Approximate values from a learned model for real and hypothetical materials (not first-principles results):

formula; method; remark; formation energy E_f [eV/atom]
FeCoGeB glass (atomic ratio Fe:Co:Ge:B = 57:11:13:19); ML-DFT-r2SCAN; a learned potential made the glass; 0.03
non-crystalline lanthanum boron oxynitride (B/(La+B) = 0.47, N/(N+O) = 0.5); ML-r2SCAN+rVV10; a learned potential made the glass; -2.36
non-crystalline Ga0.11B0.07P0.82; ML-DFT-r2SCAN; a learned potential made the glass; -0.12
non-crystalline Ge0.28Sb0.06Se0.2S0.46; ML-r2SCAN+rVV10; a learned potential made the glass; -0.24
amorphous Fe57B30Ca13; ML-DFT-r2SCAN; a learned potential made the glass; 0.04
a-Fe0.6Ni0.19Sc0.04P0.17; ML-DFT-r2SCAN; a learned potential made the glass; -0.17
non-crystalline aluminum yttrium oxynitride (Y/(Al+Y) = 0.38, N/(N+O) = 0.05); ML-r2SCAN+rVV10; a learned potential made the glass; -3.36
non-crystalline Al0.4B0.34La0.19Si0.07O1.53; ML-r2SCAN+rVV10; a learned potential made the glass; -3.12
non-crystalline Sb0.14Te0.78Se0.08; ML-r2SCAN+rVV10; a learned potential made the glass; 0.07
non-crystalline aluminum germanium yttrium oxynitride (Ge/(Al+Ge+Y) = 0.18, Y/(Al+Ge+Y) = 0.15, N/(N+O) = 0.39); ML-r2SCAN+rVV10; a learned potential made the glass; -2.30
a-Mo0.71Ta0.2Co0.09; ML-DFT-r2SCAN; a learned potential made the glass; 0.26
non-crystalline Si0.49Hf0.28Al0.23O1.89; ML-r2SCAN+rVV10; a learned potential made the glass; -3.19